Rough figures, taken from calculations and perturbed at random.

The approximate r2SCAN (Ansatz, on a learned potential's structure, grain ang: 11.5, mesh ang: 24) result for the energy of segregation per defect of the Ir Σ13(134) GB with interstitial C (site 3), substitutional F (expanded site) and substitutional N (compressed site) is about -1.4 eV.
Checked the approximate r2SCAN (Ansatz, relaxing) energy of segregation per defect for a Σ17(410) boundary in Cu with C inserted in cavity 2 and the large- and small-volume Cu atoms replaced by C and S, respectively and got -1.42 eV.
Our approximate r²SCAN estimate of the energy of segregation per defect for a Σ5(310) Mo grain boundary with S at interstitial sites 1 and 3 is about -2.52 eV.
The approximate LDA (Quantum ESPRESSO, on a learned potential's structure) prediction for the energy of segregation per defect of the Cu Σ13(320) GB with interstitial C (site 1) and substitutional S (expanded site) is about -1.11 eV.
What does approximate HSE06 (Ansatz, on a learned potential's structure, mesh ang: 21) give for the energy of segregation per defect of a Σ3(112) grain boundary in Rh with S in hole 1 and Cl in hole 3? -1.11 eV.
